Task: estimate the ML-DFT-r2SCAN result for SrFZr3 (I4mm).
Answer: formation energy with spin-orbit coupling -0.94 eV/atom

Q: What does ML-DFT-r2SCAN give for NaAlSeS (Cc) (at 300 K)?
A: The median free path (heat carriers) is 16.5 nm.

Q: What does ML-DFT-r2SCAN give for Ba2(Te2O5)(TeO3) (P-1) (at 300 K)?
A: The frequency below which heat is carried (90%) is 176 cm-1.

Task: estimate the ML-DFT-r2SCAN result for tetragonal BiCu<sub>2</sub>Tb<sub>5</sub> (I4/mcm).
Answer: interband ε2 (2 eV) 11.7

Task: estimate the ML-DFT-r2SCAN result for tetragonal NiCs<sub>3</sub>O<sub>3</sub> (I4/m).
Answer: Young's modulus 30.1 GPa

Task: estimate the ML-DFT-r2SCAN result for Mg4OsB10 (P6/mmm).
Answer: size of the spin polarisation at Fermi level 2.7 %

Task: estimate the ML-DFT-r2SCAN result for tetragonal In<sub>2</sub>AsS (P4/mmm).
Answer: net magnetic moment 0.000 μB/atom

Task: estimate the ML-DFT-r2SCAN result for cubic IrCoZrSc (F-43m).
Answer: cohesive energy 6.18 eV/atom

Task: estimate the ML-r²SCAN+rVV10 result for monoclinic Cd<sub>3</sub>La<sub>2</sub>Te<sub>3</sub>O<sub>13</sub> (P2<sub>1</sub>/c).
Answer: net magnetic moment 0.000 μB/atom

Task: estimate the ML-r²SCAN with spin–orbit coupling result for MgSiO3 (P63cm).
Answer: valence spin splitting 0.00 meV

Q: What does ML-r²SCAN shifted to the HSE06 gap give for Zr2O(AsO4)2 (Cmce)?
A: The refractive index at long wavelengths is 1.80.

Task: estimate the ML-DFT-r2SCAN result for monoclinic SnBaSb<sub>2</sub>S<sub>6</sub> (Cc).
Answer: highest longitudinal phonon frequency at gamma 368 cm-1